Rough figures, taken from calculations and perturbed at random

## 4H-SiC, O_i defect and the Cl-on-C substitution on neighbouring sites
approximate HSE06 results
neutral complex dissociation energy: 3.03 eV

## zinc-blende GaAs, C_As-S_As pair
approximate HSE06 results
fixed-charge binding energy for C_As(-1) + S_As(+1) → C_As–S_As(0): 0.29 eV

## rutile SnO2, N_O-N_O pair
approximate HSE06 results
binding energy (positive if they attract) (N_O(0) + N_O(0) → N_O–N_O(0)): -0.27 eV

## monoclinic ZrO2, nearest-neighbour configuration of the F interstitial and the F_i defect
approximate HSE06 results
remark: F_i can rearrange into a lower defect
complex binding energy with E_F at the conduction band's bottom: -0.08 eV

## monoclinic HfO2, C_O-Lu_Hf pair
approximate HSE06 results
transition level above valence band (+2/0): 2.91 eV

## Si [Fd-3m], 0 state of Te(Si) diffusing via V(Si), diamond-cubic, unpaired electrons: 2
approximate r2SCAN results
remark: If the spin changes on the way, to 0 unpaired electrons, the barrier in r2SCAN could be as low as 1.95 eV; If the spin changes on the way, to 0 unpaired electrons, the barrier in HSE06 could be as low as 1.97 eV
energy barrier for diffusion (excluding formation) (in all three dimensions): 2.28 eV

## HfSiO4, Ga on interstitial sites in charge state +1, zircon-type
approximate r2SCAN results
kinetic barrier to long-range diffusion (along [0 0 1]): 0.31 eV

## HfZrO4 [Pc], nearest-neighbour configuration of F substituting for O and an interstitial O atom, an ordered alloy
approximate HSE06 results
remark: the host may rearrange around F_O–O_i(+2)
binding energy associated with F_O(+1) + O_i(+1) → F_O–O_i(+2): 0.39 eV

## InGaZnO4 [P2/m], complex of Si substituting for Ga and N at a site normally held by O at nearest-neighbour separation, an ordered alloy
approximate HSE06 results
binding energy of the pair in charge state +1: -0.18 eV

## wurtzite AlN, C on N's site next to Ga on Al's site
approximate HSE06 results
binding energy (positive if they attract) (between neutral defects): -0.13 eV

## beta-Ga2O3, N in place of one O atom beside Li replacing a Ga atom
approximate HSE06 results
0/-2 level below the conduction band minimum: 1.51 eV

## BeO, Ge on interstitial sites with charge +4, wurtzite
approximate r2SCAN results
remark: In r2SCAN another form that isn't compact lies up to 0.2 eV below the one that the barrier counts from
migration barrier (in all three dimensions): 2.68 eV